Estimated by a model fitted to DFT

Compound; Space group; System; Theory; Result
wurtzite AlN; P63mc; Va_N–Fe_i complex; ML-predicted DFT-HSE06; association energy (energy released on pairing) for (Va_N-Fe_i) (q = +4) from Va_N (q = +2) + Fe_i (q = +2) -1.21 eV
β-Ga2O3; C2/m; Ge on Ga's site next to Ta on Ga's site; estimated DFT-HSE06; association energy (energy released on pairing) for (Ge_Ga-Ta_Ga) (q = +1) from Ge_Ga (q = +1) + Ta_Ga (q = 0) 0.04 eV